Crystal & Symmetry & Method & Remark & Result \\
\hline
As2 Fe7 La4 O21 & P2$_{1}$2$_{1}$2$_{1}$ & ML-r2SCAN+U & - & minimum lattice thermal conductivity 1.3 W/(m K) \\
Au4 Cr2 Cu1 Ir9 Sn1 & P4/mmm & ML-DFT-r2SCAN & - & magnetisation 0.01 T \\
Mn1 O4 Ta1(110) & C2/m & ML-r2SCAN+U & - & tensile surface stress averaged over directions 2.3 N/m \\
Cl8 Fe5 O2 & P2$_{1}$ & ML-r2SCAN+U & - & predicted gap slope with log volume 0.7 eV \\
H1 K3 O8 S2 & C2/c & ML-r2SCAN shifted to the HSE06 gap & - & direct absorption at 589 nm 0 per μm \\
Ga1 Ge1 O6 & P4/mmm & ML-DFT-r2SCAN & - & vibrational free energy (298 K) 43 meV/atom \\
As1 Ba1 Pd2 Sn1 & I4/mmm & ML-DFT-r2SCAN & - & interband ε2 (0.75 eV) 30 \\
Cd2 Cu1 O4 & C2/m & ML-DFT-r2SCAN & - & predicted least direct gap 0.5 eV \\
As1 Mg1 P1 Sr2 & Cmc2$_{1}$ & ML-r2SCAN+rVV10 and r2SCAN & - & electron Frohlich coupling 1.0 \\
CoAl(110)/CdF$_{2}$(110) interface & - & ML-r2SCAN+rVV10 & this method failed a lab check & contact angle 117 degrees \\
Cs5 I20 In5 Sn2 Zn3 & P2/c & ML-r2SCAN+rVV10 & - & volume 43 Å³/atom \\
Cd1 La4 O1 S6 & P6$_{3}$mc & ML-r2SCAN and HSE06 & - & largest thickness coupling k2 2.1 % \\
Gd10 Lu3 O24 Sc3 & R3 & ML-DFT-r2SCAN & - & hole mass (along c) 6 m_e \\
SrCo2SbO6 & R3 & ML-r2SCAN+U & - & vibrational free energy (50 K) 66 meV/atom \\
Au1 Pt5 Zn4 & P4/mmm & ML-DFT-r2SCAN & - & lowest plasmon 19 eV \\
Ca3FeSe4 & Pmmm & ML-DFT-HSE06 & - & predicted least direct gap 2.4 eV \\